# ML estimates for known or invented materials (not simulated directly)

When hexagonal Ta6IrBi2 [P-62m, #189] is calculated with ML-r2SCAN, the absorptive part of the interband relative permittivity at 0.75 eV is 47.

When Fm-3m YB12(100) on Ia-3 Gd2O3(110) is calculated with ML-r2SCAN+rVV10, the dipole potential step across the interface is 3.1 eV.

We ran ML-r2SCAN on cubic MgRuRhGe [F-43m, #216] and found that its C12 is 126 GPa.

We ran ML-r2SCAN on a neutral Cu vacancy in MnCu2Ga [Fm-3m] (Cu-rich) and found that its ΔM_tot is -0.1 μB.